At the ML-r²SCAN with HSE06 band edges level, ReB2 on α-Ga2O3(0001) (remark: this method failed a lab check) shows a barrier height ΦBn of 0.41 eV.
At the ML-r²SCAN with HSE06 band edges level, the PdSn3/InAlAs2(001) metal-semiconductor junction (remark: this method failed a lab check) shows a barrier height ΦBn of 0.61 eV.
According to ML-r²SCAN with HSE06 band edges, the ScCo/α-Ga2O3(0001) metal-semiconductor junction (remark: this method failed a lab check) has a barrier height ΦBn of -0.09 eV.
At the ML-r²SCAN with HSE06 band edges level, the Sb/c-BN(110) metal-semiconductor junction (remark: this method failed a lab check) shows a barrier height ΦBn of 2.37 eV.
At the ML-r²SCAN with HSE06 band edges level, the ZrGa/InP(001) metal-semiconductor junction (remark: this method failed a lab check) shows a barrier height ΦBn of 0.30 eV.
According to ML-r²SCAN with HSE06 band edges, ScB12 on CdZnTe2(001) (remark: this method failed a lab check) has a barrier height ΦBn of 0.57 eV.
According to ML-r²SCAN with HSE06 band edges, NiGe on α-Ga2O3(0001) (remark: this method failed a lab check) has a barrier height ΦBn of 1.29 eV.
According to ML-r²SCAN with HSE06 band edges, the Ni3Sn4/Si(001) metal-semiconductor junction, with interfacial La (remark: this method failed a lab check) has a barrier height ΦBn of 0.40 eV.
At the ML-r²SCAN with HSE06 band edges level, NbB2 on diamond(001) (remark: this method failed a lab check) shows a barrier height ΦBn of 4.31 eV.
At the ML-r²SCAN with HSE06 band edges level, the Cu3Se2/Si(001) metal-semiconductor junction, with interfacial Er (remark: this method failed a lab check; 4f levels left out) shows a barrier height ΦBn of 0.24 eV.
According to ML-r²SCAN with HSE06 band edges, the PtSn/CdSe(000-1) metal-semiconductor junction (remark: this method failed a lab check) has a barrier height ΦBn of 0.10 eV.
According to ML-r²SCAN with HSE06 band edges, the YIr/diamond(111) metal-semiconductor junction (remark: this method failed a lab check) has a barrier height ΦBn of 4.18 eV.
At the ML-r²SCAN with HSE06 band edges level, the Ca3Au/InGaAs2(001) metal-semiconductor junction (remark: this method failed a lab check) shows a barrier height ΦBn of -0.47 eV.
According to ML-r²SCAN with HSE06 band edges, Co2Si on GaSb(001) (remark: this method failed a lab check) has a barrier height ΦBn of 0.40 eV.
At the ML-r²SCAN with HSE06 band edges level, the NbZn3/α-Ga2O3(11-20) metal-semiconductor junction (remark: this method failed a lab check) shows a barrier height ΦBn of 0.75 eV.
At the ML-r²SCAN with HSE06 band edges level, the VPd2/diamond(110) metal-semiconductor junction (remark: this method failed a lab check) shows a barrier height ΦBn of 4.16 eV.
At the ML-r²SCAN with HSE06 band edges level, the ZrNi2Si2/β-Ga2O3(-201) metal-semiconductor junction (remark: this method failed a lab check) shows a barrier height ΦBn of -0.20 eV.
At the ML-r²SCAN with HSE06 band edges level, TaAl3 on AlGaN2(0001) (remark: this method failed a lab check) shows a barrier height ΦBn of 1.60 eV.
At the ML-r²SCAN with HSE06 band edges level, the V3Pt/InGaP2(001) metal-semiconductor junction (remark: this method failed a lab check) shows a barrier height ΦBn of 0.83 eV.
At the ML-r²SCAN with HSE06 band edges level, the YC2/CdZnTe2(001) metal-semiconductor junction (remark: this method failed a lab check) shows a barrier height ΦBn of 0.23 eV.
According to ML-r²SCAN with HSE06 band edges, the ScPd3/Si(111) metal-semiconductor junction, with interfacial Se (remark: this method failed a lab check) has a barrier height ΦBn of 0.47 eV.
According to ML-r²SCAN with HSE06 band edges, the Au3Cu/GaN(10-10) metal-semiconductor junction (remark: this method failed a lab check) has a barrier height ΦBn of 1.38 eV.
According to ML-r²SCAN with HSE06 band edges, the PtAl2/AlGaSb2(110) metal-semiconductor junction (remark: this method failed a lab check) has a barrier height ΦBn of 0.42 eV.
According to ML-r²SCAN with HSE06 band edges, the Ta2Co/β-Ga2O3(100) metal-semiconductor junction (remark: this method failed a lab check) has a barrier height ΦBn of 0.16 eV.
According to ML-r²SCAN with HSE06 band edges, Na on 4H-SiC(000-1) (remark: this method failed a lab check) has a barrier height ΦBn of 3.00 eV.
According to ML-r²SCAN with HSE06 band edges, the LaRh2/AlGaAs2(001) metal-semiconductor junction (remark: this method failed a lab check) has a barrier height ΦBn of 0.66 eV.
At the ML-r²SCAN with HSE06 band edges level, the PtSi/4H-SiC(0001) metal-semiconductor junction (remark: this method failed a lab check) shows a barrier height ΦBn of 1.83 eV.
According to ML-r²SCAN with HSE06 band edges, the OsB2/ZnO(000-1) metal-semiconductor junction (remark: this method failed a lab check) has a barrier height ΦBn of -0.02 eV.
At the ML-r²SCAN with HSE06 band edges level, the MoRh3/6H-SiC(0001) metal-semiconductor junction (remark: this method failed a lab check) shows a barrier height ΦBn of 1.64 eV.
According to ML-r²SCAN with HSE06 band edges, the Ir2Si/AlN(000-1) metal-semiconductor junction (remark: this method failed a lab check) has a barrier height ΦBn of 2.15 eV.
According to ML-r²SCAN with HSE06 band edges, the WC/SiGe(001) metal-semiconductor junction (remark: this method failed a lab check) has a barrier height ΦBn of 0.66 eV.
According to ML-r²SCAN with HSE06 band edges, the TiZn3/Si(110) metal-semiconductor junction, with interfacial Mo (remark: this method failed a lab check) has a barrier height ΦBn of 0.38 eV.